Surrogate-model predictions

| compound | symmetry | case | theory | result |
|---|---|---|---|---|
| wurtzite AlN | - | Mn at a site normally held by Al with substitutional P on the Al site as its nearest neighbour | estimated HSE06 | binding energy, neutral complex from neutral partners 2.31 eV |
| α-quartz SiO2 | - | Ga on Si's site next to K on Si's site | ML-HSE06 | binding energy of the complex formed via Ga_Si(-1) + K_Si(-1) → Ga_Si–K_Si(-2) 0.39 eV |
| alpha-Al2O3 | - | S_O substitutional defect with one Sc atom in place of a host Al atom as its nearest neighbour | surrogate HSE06 | complex binding energy with E_F at the valence band's top 0.72 eV |
| monoclinic HfO2 | P21/c | C on Hf's site next to Ca on Hf's site | surrogate HSE06 | binding energy (positive if they attract) (C_Hf(-4) + Ca_Hf(-2) → C_Hf–Ca_Hf(-6)) -1.1 eV |
| wurtzite GaN | - | Si_N-Te_N pair | ML-HSE06 | binding energy (positive if they attract) (Fermi level at the conduction band's bottom) 0.62 eV |
| diamond cubic Si | - | substitutional selenium complexed with a vanadium interstitial | ML-HSE06 | pair binding energy (energy released on pairing) for (Se_Si–vanadium_i)^{2+} formed from Se_Si^{+} + vanadium_i^{+} 0.45 eV |
| wurtzite ZnO | - | Na substituting for Zn directly beside a single Na atom replacing Zn | ML-estimated HSE06 | neutral binding energy -0.07 eV |
| rutile GeO2 | - | Nb occupying one Ge site paired with substitutional As on the O site at nearest-neighbour distance | ML-HSE06 | neutral-state association energy 2.03 eV |
| C | Fd-3m | Cr substituting for C with Be on the C sublattice as its nearest neighbour | ML-estimated HSE06 | complex binding energy for total charge 0 4.77 eV |
| β-Si3N4 | - | substitutional Ga on the Si site and one Si atom in place of a host N atom on neighbouring sites | ML-HSE06 | binding energy (positive if they attract) (Fermi level at the conduction band's bottom) -0.48 eV |
| wurtzite BeO | P63mc | Re_Be-Co_i complex | ML-HSE06 | binding energy associated with Re_Be(+1) + Co_i(+1) → Re_Be–Co_i(+2) -0.14 eV |
| bixbyite Y2O3 | - | nearest-neighbour configuration of one N atom in an interstitial position and the Na_i defect | estimated HSE06 | binding energy with the Fermi level at mid-gap 0.62 eV |
| monoclinic ZrO2 | - | barium on the zirconium site next to a Ni_i interstitial | surrogate HSE06 | energy gain upon Ba_Zr(-1) + Ni_i(+2) → Ba_Zr–Ni_i(+1) 1.15 eV |
| β-Ga2O3 | C2/m | Cr_i defect with the As_Ga substitutional defect as its nearest neighbour | estimated HSE06 | fixed-charge binding energy for As_Ga(+2) + Cr_i(+3) → As_Ga–Cr_i(+5) -1.76 eV |
| 4H-SiC | - | S occupying one C site in the first coordination shell of Pd at a site normally held by C | ML-predicted HSE06 | binding energy (positive if they attract) (Pd_C(+1) + S_C(+2) → Pd_C–S_C(+3)) -0.64 eV |
| bixbyite In2O3 | - | Mg_In-Nb_In pair | ML-predicted HSE06 | binding energy for Mg_In(-1) + Nb_In(+2) → Mg_In–Nb_In(+1) 0.91 eV |